Machine-learning estimates, not calculations

ML-estimated r²SCAN+rVV10 gives P4/mmm FePt(101) on Fm-3m NaCl(100) (remark: this method failed a lab check: work of separation) a work of separation of 0.4 J/m².